formula & space group & functional & remark & result \\
\hline
La$_{2}$RuV$_{5}$(0001) surface & P$\bar{3}$m1, #164 & ML-r2SCAN+rVV10 & - & work function 2.72 eV \\
amorphous Tm0.6Hf0.4O1.7 on 4H-SiC & - & ML-r2SCAN with hybrid band edges & a learned potential made the glass; this method failed a lab check; 4f levels left out & electron barrier 0.43 eV \\